Compound; Symmetry; Case; Method; Remark; Result
strontium cyanamide; R-3m; Li_Sr; ML-r2SCAN with HSE06 band edges; further charges may be stable; trap level Et − Ev (1-/0) 1.1 eV
TiAl(101)/wolframite-structured MgWO4(010); -; -; ML-r2SCAN+rVV10; this method failed a lab check; separation work 1.2 J/m²
Ba12La4Mg3Sn11O38; Pmma; -; ML-r2SCAN; -; formation energy per atom -2.6 eV per atom
ScGaO3; Pnma; V_Ga[0], in the gallium-rich limit; ML-r2SCAN; -; formation energy 9.1 eV
Sc; P63/mmc; dilute Mn solute; ML-r2SCAN; -; solution energy relative to the elemental solute 0.3 eV
a-SiO2-HfO2-La2O3 (molar ratio 58.8:28.2:13); -; -; ML-r2SCAN+rVV10; a learned potential made the glass; E_form -3.4 eV per atom
V(110)/GeO2(100) (rutile type); -; -; ML-r2SCAN+rVV10; this method failed a lab check; separation work 4.2 J/m²
bilayer of NbCoSe2; -; -; ML-r2SCAN+rVV10; this method failed a lab check; work of adhesion (Wad) 0.36 J/m²
VP contact to AlN(10-10); -; -; ML-r2SCAN; -; interfacial energy γ 2.6 J/m²
Pa2PuO7; R-3m; -; ML-r2SCAN; -; electron band mass 8 m₀
Y2F3; Ia-3; -; ML-r2SCAN0; -; high-frequency dielectric constant 5.1
BaZn2(PO4)2; R-3; V_Ba[0], in the barium-rich limit; ML-r2SCAN+U; -; formation energy 11.6 eV
NiZn3O(PO4)2; C2/m; -; ML-r2SCAN; without LO-TO splitting; highest optical phonon frequency at Γ 1133 cm^-1
MnCr4FeSi4; Cmme; -; ML-r2SCAN; -; shear modulus of elasticity 142 GPa
Li3RuO4; I41; -; ML-r2SCAN; -; B0 97 GPa
Ti2Pd3 contact to Ge(001); -; -; ML-r2SCAN with HSE06 band edges; this method failed a lab check; n-type Schottky barrier 0.5 eV
Cd0.75Mg0.25Se/Al0.25Ga0.75As0.25Sb0.75 on In0.3125Ga0.6875Sb(001); -; -; ML-HSE06 + SOC; this method failed a lab check; conduction band step from Cd0.75Mg0.25Se to Al0.25Ga0.75As0.25Sb0.75 0.3 eV
Im-3m Ta(110) on P21/m Nb2Se3(10-1); -; -; ML-r2SCAN+rVV10; this method failed a lab check; ideal work of separation (W_sep) 2.3 J/m²
ordered ZnTe0.75Se0.25; P-43m; Te_Zn; ML-r2SCAN+rVV10 with HSE06 band edges; further charges may be stable; trap level Et − Ev (1-/0) 1.4 eV
K2ZnSiSe4; Fddd; -; ML-r2SCAN+rVV10; -; electron band mass 0.6 m₀
YNi3B; Imma; interchange of one Y atom and one Ni atom, charge: 0; ML-r2SCAN; -; close anti-site pair energy 3.4 eV
Y3Hf4Al2In3Co19; P4/nmm; (100) surface; ML-BEEF-vdW, on RPBE's structures; -; C adsorption energy (BEEF-vdW) 1.2 eV
Pd13In3; P1; -; ML-PBEsol + SOC; -; ρ(300 K) 18 μΩ-cm
CuPd(110)/TiO2-terminated cubic perovskite-structured SrTiO3(001); -; -; ML-r2SCAN+rVV10 with HSE06 band edges; -; n-type Schottky barrier 0.5 eV
Ca2GeWO6; P21/c; 300 K; ML-r2SCAN+U; -; κ_lat without phonon-isotope scattering 6 W/m-K
Al(OH)2F; Pnma; -; ML-r2SCAN+rVV10; without LO-TO splitting; highest optical phonon frequency at Γ 3675 cm^-1
MgHg2S3; Imm2; H_i; an ML model of the study of a defect (r2SCAN+rVV10, against HSE06's band edges); further charges may be stable; formation energy of the defect with the Fermi level at mid-gap, under growth conditions that favour it 0.7 eV
Cs2KF3; Immm; -; ML-r2SCAN; -; electron band mass 0.5 m₀
Ca5MgAl2BiN7; Cm; -; ML-r2SCAN; -; shear modulus of elasticity 52 GPa
(111) HfZnAlGa surface; Pmmm; -; ML-r2SCAN; -; WF 4.5 eV
V(110)/rock salt-structured TiC(001); -; -; ML-r2SCAN+rVV10; this method failed a lab check; separation work 4.2 J/m²
amorphous Ta40Zr36Ti16Ge8 oxide; -; -; ML-r2SCAN+rVV10; a learned potential made the glass; E_form -3.2 eV per atom